# A fitted model's guesses for known or invented materials (not first-principles results)

compound; space group; case; functional; remark; result
CdGa2Se4; I-42m; at 300 K; ML-r²SCAN+rVV10; -; isotopically pure κ_ph 6 W/m·K
Ni₁₁InLa₂Sb₃; Cmcm; -; ML-DFT (r2SCAN); -; ω_p 2.4 eV
SiS₂; P2₁/c; phosphorus at the sulfur position; ML-hybrid DFT (HSE06); further charges may be stable; acceptor ionization energy (0/-1) 2.2 eV
AlHf₃C₄; Cmmm; -; ML-DFT (r2SCAN); -; rigidity modulus 156 GPa
Sr₃In₂P₄O₁₆; P2₁/c; v_O migration, ion charge: -2, path: the easiest; ML-HSE06 on a learned potential's paths; -; migration energy barrier 0.7 eV
AlFeZr₂; Fm-3m; (100) surface; ML-DFT (r2SCAN); -; surface energy 1.9 J m⁻²
InSc₂Te; P-3m1; (11-21) surface; ML-RPBE; -; DFT (RPBE) adsorption energy for H* -0.3 eV
Ag₂CaGeTeSe₃; Cm; (110) surface; ML-DFT (r2SCAN); -; surface energy 0.3 J m⁻²
Zr2Ti2NiPt; Ama2; -; ML-DFT (r2SCAN); -; bulk modulus B 149 GPa
GaSb/Zn₀.₅Cd₀.₁₈₇₅Mg₀.₃₁₂₅Te, coherently strained to (110)-oriented AlSb; -; -; ML-HSE06 + SOC; this method failed a lab check; valence band offset of GaSb with respect to Zn₀.₅Cd₀.₁₈₇₅Mg₀.₃₁₂₅Te 1.0 eV
NiZnDy₄Sr₈B₄O₂₂; C2/m; -; ML-r²SCAN, quasi-harmonic to first order; -; average linear CTE at 300 K (r2SCAN) 11 ppm/K
WZn₃O₆; C2; -; ML-hybrid DFT (HSE06); -; electronic part of the relative permittivity (ε_el) 4.2
AlYLi₂S₄; I-4; -; ML-DFT (r2SCAN); -; mean linear CTE at 300 K 10 ppm/K
SnSiTe₂; Cm; -; ML-DFT (r2SCAN); -; r2SCAN-calculated ε_inf 32
Ni₆Fe₃Sr₁₁C₂₀N₂₈; P-31m; -; ML-hybrid DFT (HSE06); -; predicted energy gap 2.7 eV
amorphous In₂₀As₆Te₇₄; -; -; ML-r²SCAN+rVV10; a learned potential made the glass; elastic modulus (E) 22 GPa
Pd₂Nb₅; Fmmm; Pd_Nb + Nb_Pd antisite pair, charge: 0; ML-DFT (r2SCAN); -; energy required to interchange two atoms on nearby lattice sites 0.5 eV
β-(AlₓGa₁₋ₓ)₂O₃ (x = 0.625)/β-AlₓIn₁₋ₓGaO₃ (x = 0.5), coherently strained to (010)-oriented β-AlGaO₃; -; -; an ML model of a dielectric-dependent hybrid + SOC; this method failed a lab check; valence band offset of β-Al₁.₂₅Ga₀.₇₅O₃ with respect to β-Al₀.₅In₀.₅GaO₃ -0.4 eV
Hf₀.₉Ca₀.₁O₁.₉ gate dielectric on 1L WSe₂; -; -; ML-r²SCAN with hybrid band edges; "a learned potential made the glass; this method failed a lab check"; ΔE_c (barrier for electrons) 1.8 eV
CsAgTe; P4/nmm; -; ML-DFT (r2SCAN); -; mean linear CTE at 300 K 27 ppm/K
MnPt(110)/Ba₃GeO(010); -; -; ML-r²SCAN+rVV10; this method failed a lab check; W_sep 1.5 J m⁻²
RuTaHfN; P4/mmm; -; ML-DFT (r2SCAN); -; ω_p 5.6 eV
Tb₅O₁₀Te₂Cl₃; C2/m; diffusion of interstitial chlorine, ion charge: -1, path: the easiest; ML-r²SCAN on a learned potential's paths; -; migration energy barrier 0.7 eV
W₂InNaO₈; P2/c; carbon at the oxygen position; an ML model of the study of a defect (r²SCAN, against HSE06's band edges); further charges may be stable; ΔE_f of the defect at midgap under optimal growth conditions for its formation 3.9 eV